Machine-learning estimates, not calculations

ScGe(111) on top of IrO₂(110) by ML-r²SCAN+rVV10 → work of separation 3.43 J/m²
I4/mcm TlInTe2(211) on I-42d AgAlSe2(101) by ML-r²SCAN+rVV10 → work of separation 0.58 J/m²
RuP₂(101) on top of AlSb(110) by ML-r²SCAN+rVV10 → work of separation 1.56 J/m²
HoS(100) on top of NdGa₂(10-12) by ML-r²SCAN+rVV10 → work of separation 1.39 J/m²
Nb₂B₃(010) on top of ZnCN₂(110) by ML-r²SCAN+rVV10 (remark: this method failed a lab check: work of separation) → work of separation 1.77 J/m²
Fm-3m Au(111) on P213 CoSi(110) by ML-r²SCAN+rVV10 → work of separation 2.43 J/m²
Ni₃Si(110) on top of SrMg₂N₂(10-11) by ML-r²SCAN+rVV10 (remark: this method failed a lab check: work of separation) → work of separation 1.95 J/m²
TiB(001) on top of Co₂MnGa(100) by ML-r²SCAN+rVV10 → work of separation 4.94 J/m²